Surrogate-model predictions

Task: estimate the ML-predicted HSE06 result for the first-neighbour pair formed by Ag substituting for Si and the Ga_Si substitutional defect in 4H-SiC (P63mc).
Answer: complex binding energy, Ag_Si(-2) + Ga_Si(-1) → Ag_Si–Ga_Si(-3) -0.72 eV